Estimates, from a fitted model

<!-- YbKO2 (R-3m) ML-estimated lattice constant c: 17.0 angstroms -->